{"formula": "In2Ta4LaBa2As6", "sg": "Pmmn, orthorhombic", "xc": "ML-DFT (r2SCAN)", "plasma energy ħω_p [eV]": 2.58}
{"formula": "Si0.4375Ge0.5625/Si0.75Ge0.25 on Si0.5Ge0.5(001)", "xc": "ML-HSE06 + SOC", "remark": "this method failed a lab check", "conduction band offset ΔEc (positive if lower in Si0.4375Ge0.5625) [eV]": -0.28}
{"formula": "Sn8LiCs4PoBr3Cl16", "sg": "P1, triclinic", "xc": "ML-HSEsol", "static dielectric constant": 19.8}
{"formula": "NiTaAs2", "sg": "P-3m1, trigonal", "xc": "ML-DFT (r2SCAN)", "estimated band gap [eV]": 0.00}
{"formula": "La3YO6", "sg": "Im-3m, cubic", "xc": "ML-DFT (r2SCAN)", "shear modulus [GPa]": 47.4}
{"formula": "Na3S2", "sg": "P21/m", "case": "(110) surface", "xc": "ML-r2SCAN+rVV10", "ionization energy [eV]": 3.54}
{"formula": "MoMnN2", "sg": "P6_3/mmc, hexagonal", "case": "Mn vacancy hopping, ion charge: 2, path: the easiest", "xc": "ML-HSE06 on a learned potential's paths", "migration barrier Em [eV]": 1.32}
{"formula": "Sn2Ca3O7", "sg": "Cmc2_1, orthorhombic", "xc": "ML-DFT (r2SCAN)", "hole effective mass [m0]": 7.3}
{"formula": "single-layer MoSe2/VS2 interface", "xc": "ML-r2SCAN+rVV10 with HSE06 band edges", "remark": "this method failed a lab check", "n-type SBH [eV]": 1.51}
{"formula": "amorphous 54.7Sc2O3–34Al2O3–11.3TiO2 (mol%)", "xc": "ML-DFT (r2SCAN)", "remark": "a learned potential made the glass", "formation energy per atom [eV atom⁻¹]": -3.38}
{"formula": "ScTe", "sg": "Pmna", "case": "neutral Te vacancy, Te-rich", "xc": "ML-DFT (r2SCAN)", "energy of formation [eV]": 3.94}
{"formula": "amorphous Hf45Ge38Si17 oxide", "xc": "ML-r2SCAN with HSE06's shift", "remark": "a learned potential made the glass; this method failed a lab check", "estimated optical band gap (Tauc) [eV]": 5.35}
{"formula": "amorphous 67.5SiO2–29.1Al2O3–3.3Y2O3 (mol%)", "xc": "ML-r2SCAN+rVV10", "remark": "a learned potential made the glass", "formation energy per atom [eV atom⁻¹]": -3.09}
{"formula": "Mo2OBr2", "sg": "C2/m", "xc": "ML-r2SCAN+U", "shear modulus [GPa]": 13.1}
{"formula": "In0.25Al0.3125Ga0.4375N/In0.1875Al0.375Ga0.4375N heterostructure (substrate: AlN(0001))", "xc": "ML-HSE06 + SOC", "remark": "this method failed a lab check", "conduction band offset ΔEc (positive if lower in In0.25Al0.3125Ga0.4375N) [eV]": 0.21}
{"formula": "amorphous 35.9B2O3–43.8TiO2–20.3Ga2O3 (mol%)", "xc": "ML-r2SCAN+rVV10", "remark": "a learned potential made the glass", "Young's modulus of elasticity [GPa]": 73}